In0.8125Al0.125Ga0.0625As/InGaP (93.75% In) grown on In0.375Al0.625As(001)
functional: ML-HSE06 + spin-orbit coupling
remark: this method failed a lab check
conduction band offset of In0.9375Ga0.0625P with respect to In0.8125Al0.125Ga0.0625As: 0.30 eV

InAs/In0.0625Ga0.9375P0.25Sb0.75 grown on InP(001)
functional: ML-HSE06 + spin-orbit coupling
remark: this method failed a lab check
conduction band offset of In0.0625Ga0.9375P0.25Sb0.75 with respect to InAs: 0.87 eV

InGaAs (31.25% In)/InAs grown on Al0.4375Ga0.5625As0.5625Sb0.4375(110)
functional: ML-HSE06 + spin-orbit coupling
remark: this method failed a lab check
conduction band offset of InAs with respect to In0.3125Ga0.6875As: -0.06 eV

InP/In0.125Al0.875As0.125Sb0.875 on InP(001)
functional: ML-HSE06 + spin-orbit coupling
remark: this method failed a lab check
conduction band offset of In0.125Al0.875As0.125Sb0.875 with respect to InP: 0.58 eV

In0.25Al0.75As0.625P0.375/In0.0625Al0.625Ga0.3125As grown on InSb(110)
functional: ML-HSE06 + spin-orbit coupling
remark: this method failed a lab check
conduction band offset of In0.0625Al0.625Ga0.3125As with respect to In0.25Al0.75As0.625P0.375: -0.09 eV

Si0.96875Ge0.03125/Al0.375Ga0.625As0.3125Sb0.6875 on In0.3125Ga0.6875As(110)
functional: ML-HSE06 + spin-orbit coupling
remark: this method failed a lab check
conduction band offset of Al0.375Ga0.625As0.3125Sb0.6875 with respect to Si0.96875Ge0.03125: 0.70 eV

In0.3125Al0.3125Ga0.375As0.3125Sb0.6875/GaAsSb (87.5% Sb) grown on GaSb(001)
functional: ML-HSE06 + spin-orbit coupling
remark: this method failed a lab check
conduction band offset of GaAs0.125Sb0.875 with respect to In0.3125Al0.3125Ga0.375As0.3125Sb0.6875: -0.08 eV

AlGaSb (37.5% Al)/InAlAs (43.75% In) grown on In0.25Al0.75As(001)
functional: ML-HSE06 + spin-orbit coupling
remark: this method failed a lab check
conduction band offset of In0.4375Al0.5625As with respect to Al0.375Ga0.625Sb: -0.16 eV

Al0.5Ga0.5As0.625P0.375/Al0.8125Ga0.1875As0.625Sb0.375 grown on GaAs(001)
functional: ML-HSE06 + spin-orbit coupling
remark: this method failed a lab check
conduction band offset of Al0.8125Ga0.1875As0.625Sb0.375 with respect to Al0.5Ga0.5As0.625P0.375: -0.05 eV

Ge/AlAsP (43.75% P) grown on GaAs(001)
functional: ML-HSE06 + spin-orbit coupling
remark: this method failed a lab check
conduction band offset of AlAs0.5625P0.4375 with respect to Ge: -0.22 eV

AlGaAs (6.25% Al)/AlGaP (12.5% Al) grown on Al0.5625Ga0.4375P(001)
functional: ML-HSE06 + spin-orbit coupling
remark: this method failed a lab check
conduction band offset of Al0.125Ga0.875P with respect to Al0.0625Ga0.9375As: -0.02 eV

InGaP (25% In)/Hg0.25Zn0.1875Mg0.5625S grown on GaAs(110)
functional: ML-HSE06 + spin-orbit coupling
remark: this method failed a lab check
conduction band offset of Hg0.25Zn0.1875Mg0.5625S with respect to In0.25Ga0.75P: -0.43 eV

InGaAs (12.5% In)/In0.8125Ga0.1875As0.6875P0.3125 grown on GaSb(001)
functional: ML-HSE06 + spin-orbit coupling
remark: this method failed a lab check
conduction band offset of In0.8125Ga0.1875As0.6875P0.3125 with respect to In0.125Ga0.875As: 0.03 eV

Al0.5Ga0.5As0.625Sb0.375/InAs0.125P0.5Sb0.375 on GaAs0.1875Sb0.8125(001)
functional: ML-HSE06 + spin-orbit coupling
remark: this method failed a lab check
conduction band offset of InAs0.125P0.5Sb0.375 with respect to Al0.5Ga0.5As0.625Sb0.375: -0.55 eV

InAs0.625P0.375/Cd0.5Mg0.5Se on GaSb(110)
functional: ML-HSE06 + spin-orbit coupling
remark: this method failed a lab check
conduction band offset of Cd0.5Mg0.5Se with respect to InAs0.625P0.375: 0.65 eV

Al0.5Ga0.5As0.8125Sb0.1875/Ge grown on Si0.75Ge0.25(001)
functional: ML-HSE06 + spin-orbit coupling
remark: this method failed a lab check
conduction band offset of Ge with respect to Al0.5Ga0.5As0.8125Sb0.1875: 0.02 eV

GaAsSb (43.75% Sb)/InGaAs (12.5% In) grown on InP(001)
functional: ML-HSE06 + spin-orbit coupling
remark: this method failed a lab check
conduction band offset of In0.125Ga0.875As with respect to GaAs0.5625Sb0.4375: -0.29 eV

SiGe (84.375% Ge)/Si grown on ZnS0.4Te0.6(110)
functional: ML-HSE06 + spin-orbit coupling
remark: this method failed a lab check
conduction band offset of Si with respect to Si0.15625Ge0.84375: -0.23 eV

In0.4375Ga0.5625As0.625P0.375/AlAsSb (62.5% Sb) grown on GaSb(001)
functional: ML-HSE06 + spin-orbit coupling
remark: this method failed a lab check
conduction band offset of AlAs0.375Sb0.625 with respect to In0.4375Ga0.5625As0.625P0.375: 0.88 eV

AlGaN (87.5% Al)/InAlN (31.25% In) grown on GaN(0001)
functional: ML-HSE06 + spin-orbit coupling
remark: this method failed a lab check
conduction band offset of In0.3125Al0.6875N with respect to Al0.875Ga0.125N: -1.33 eV

InGaAs (18.75% In)/Hg0.25Zn0.75S0.875Te0.125 grown on Ge(110)
functional: ML-HSE06 + spin-orbit coupling
remark: this method failed a lab check
conduction band offset of Hg0.25Zn0.75S0.875Te0.125 with respect to In0.1875Ga0.8125As: -0.22 eV

In0.8125Ga0.1875As0.875Sb0.125/Zn0.125Mg0.875S0.375Te0.625 grown on InP(110)
functional: ML-HSE06 + spin-orbit coupling
remark: this method failed a lab check
conduction band offset of Zn0.125Mg0.875S0.375Te0.625 with respect to In0.8125Ga0.1875As0.875Sb0.125: 1.22 eV

InGaAs (31.25% In)/In0.375Ga0.625As0.5625P0.4375 grown on GaAs(001)
functional: ML-HSE06 + spin-orbit coupling
remark: this method failed a lab check
conduction band offset of In0.375Ga0.625As0.5625P0.4375 with respect to In0.3125Ga0.6875As: 0.21 eV

In0.6875Ga0.3125As/Al0.6875Ga0.3125As0.4375Sb0.5625 on InAs0.3125P0.6875(110)
functional: ML-HSE06 + spin-orbit coupling
remark: this method failed a lab check
conduction band offset of Al0.6875Ga0.3125As0.4375Sb0.5625 with respect to In0.6875Ga0.3125As: 1.16 eV